Calculated results with some random noise added

Crystal & Space group & Case & Method & Result \\
\hline
monoclinic HfO$_2$ & P2$_1$/c, #14 & Ti$_\text{Hf}$-Zr$_\text{Hf}$ associate & approximate hybrid DFT (HSE06) & E$_{bind}$ (positive means attraction) for Ti$_\text{Hf}^{2-}$ + Zr$_\text{Hf}^{0}$ ⇌ (Ti$_\text{Hf}$–Zr$_\text{Hf}$)$^{2-}$ 0.23 eV \\
wurtzite AlN & P6$_3$mc, #186 & Ga$_\text{Al}$-Si$_\text{Al}$ associate & approximate hybrid DFT (HSE06) & E$_{bind}$ (positive means attraction) for neutral pair from neutral constituents 0.3 eV \\
wurtzite GaN & P6$_3$mc, #186 & Cd$_\text{Ga}$-F$_\text{N}$ associate & approximate hybrid DFT (HSE06) & E$_{bind}$ (positive means attraction) for Cd$_\text{Ga}^{1-}$ + F$_\text{N}^{0}$ ⇌ (Cd$_\text{Ga}$–F$_\text{N}$)$^{1-}$ 0.89 eV \\